Approximate values from a learned model

ML-r2SCAN+U run on MgMnGeO4 (space group P-6, no. 174) finished: energy of formation = -2.3 eV/atom
ML-r²SCAN run on Ta2Nb4Pt9S24 (space group C2/c, no. 15) finished: mean electron mass = 1.0 m_e
ML-HSE06+SOC run on interface of Ge1−xSnx (x = 0.0625) with ZnS1−xSex (x = 0.8125), pseudomorphic on Ge(001) (remark: this method failed a lab check) finished: hole barrier from the first layer into the second = 1.6 eV
ML-r²SCAN run on sodium pyrosilicate (space group P-4c2, no. 116) finished: mean electron mass = 0.5 m_e
ML-r2SCANh run on Sr4Ta2O9 (space group P63/m, no. 176) (remark: without LO-TO splitting) finished: top optical phonon = 832 cm-1
ML-r²SCAN run on Mn2Co2RhSb2 (space group P-4m2) finished: shear modulus = 66 GPa
ML-r2SCAN with HSE06 band edges run on YSn3 on β-Ga2O3(100) (remark: this method failed a lab check) finished: electron barrier = 0.3 eV
ML-r2SCAN+rVV10 with HSE06 band edges run on MgZn2Te3 (space group Cc, no. 9), titanium atom occupying a zinc lattice site (Ti_{Zn}) (remark: further charges may be stable) finished: transition level above valence band (0/-1) = 2.4 eV
ML-r2SCAN+U run on Bi2Fe2Al2Se9 (space group Pbam, no. 55) finished: bulk modulus = 25 GPa
ML-r²SCAN run on La2Pd5In (space group Amm2) finished: shear modulus = 28 GPa
ML-r2SCAN+U run on Ba2SnP2O7 (space group P-421m), (100) surface, from the bulk band edges finished: ionization energy = 5.4 eV
ML-r²SCAN run on Y2FeNi8Ir3 (space group Immm, no. 71) finished: shear modulus = 79 GPa
ML-r2SCAN with HSE06 band edges run on mercury(II) tungstate (space group P2/c, no. 13), vacancy on the tungsten sublattice (V_{W}) (remark: further charges may be stable) finished: transition level above valence band (0/-1) = 1.5 eV
ML-r²SCAN run on La28Mn5Fe2Pt14Rh7 (space group R-3m, no. 166) finished: estimated band gap = 0.0 eV
ML-r²SCAN run on AgV/amorphous hafnium oxide gate stack (remark: a learned potential made the glass) finished: unrelaxed work of separation = 1.0 J/m²
ML-r2SCAN+D3 run on melt-quenched amorphous Ge29Si71 (remark: a learned potential made the glass) finished: formation energy = -0.4 eV/atom
ML-r2SCAN+rVV10 run on melt-quenched amorphous 80.2BaO–19.8La2O3 (mol%) (remark: a learned potential made the glass) finished: density = 5.6 g/cm³
ML-RPBE run on Hf2Ni4Au9 (space group Cmmm), (010) surface finished: adsorption energy of H by RPBE = 0.2 eV
ML-r²SCAN run on CaPaSb2 (space group R-3m, no. 166) finished: bulk modulus = 55 GPa
ML-r2SCAN on a learned potential's paths run on Cu2Mo8O21 (space group C2/m, no. 12), copper interstitial migration, ion charge: 1, path: the easiest finished: migration barrier = 0.6 eV
ML-r2SCAN with HSE06 band edges run on SrInGaO4 (space group R3m), As on O's site (remark: further charges may be stable) finished: transition level above valence band (+1/0) = 2.1 eV
ML-r2SCAN, quasi-harmonic to first order run on Mg4BeS5 (space group Cmc21) finished: mean linear thermal expansion at 300 K by r2SCAN = 6 10⁻⁶/K
ML-r²SCAN run on Lu2TiO5 (space group Cmcm, no. 63) finished: mean electron mass = 5 m_e
ML-r2SCAN+rVV10 run on C6H12O4S (space group P21, no. 4) finished: mean electron mass = 4 m_e